Estimates, from a fitted model

# ML-estimated transverse sound velocity [km/s]
SrCl1.8Br0.2 = 2.2
CsP4 = 1.6
SiC0.817O0.2B0.015 = 6.7
Rb2MnC6O4 = 2.4
ZrRh10Mo2 = 3.4
SrMn0.9Ag0.1Sb2 = 2.2
ZrSe = 3.0
F2 = 1.4
BeZnSn2As4 = 2.7
Mg1.9Ni0.1Si0.49Sn0.5Bi0.01 (space group Fm-3m) = 3.4
NaSrLa3PbO8 = 2.8
PrNi0.79Bi1.188Te0.792 = 1.8
Tb2EuAg2Pb2 = 1.7
Ti2AlC0.19N0.81 = 5.3
LuNi0.9Co0.1Sb = 2.6
Rh3C = 2.9
Y6Fe10Au2O27 = 3.3
Mn0.5355Cd0.5355Ag0.02Zn0.009Te = 1.5
ZnTmIr2P2 = 2.4
Fe2AgSe0.06S2.94 = 2.0
HfGe0.08Si1.92 = 3.4
Na2Zn3SiAs4 = 2.3
Na2Be6Ge3RuO15 = 3.9
HHf4CN4 = 3.5